Surrogate-model predictions (not calculations):

1. Ca₂Pt [C2/m, No. 12], (10-1)-oriented surface: ML-r2SCAN workfunction 2.8 eV